Output of a DFT surrogate for materials that may not exist (not simulated directly)

With ML-r²SCAN, we obtain for Ti2W3Pt (P4/mmm) a plasma frequency of 4.31 eV. Calculations on Sr2Zn4In3Sn (P-4m2) with ML-r²SCAN yield a plasma frequency of 5.25 eV. Calculations on TiRhPt₂ (P4/mmm, no. 123) with ML-r²SCAN yield a plasma frequency of 4.60 eV. Calculations on Sr2IrGe2 (C2/m) with ML-r²SCAN yield a plasma frequency of 2.62 eV. Calculations on ScAl₂ (P6₃/mmc, no. 194) with ML-r²SCAN yield a plasma frequency of 3.40 eV. With ML-r²SCAN, we obtain for CaY₃Al₂ (Ibam, no. 72) a plasma frequency of 1.91 eV. With ML-r2SCAN, from the Fermi surface, we obtain for RhIr2Sn3 (Amm2) a mean plasma frequency of 4.90 eV. Calculations on Y₃Sc₁₁Ga₄SnIr₉ (P1, no. 1) with ML-r²SCAN yield a plasma frequency of 1.87 eV.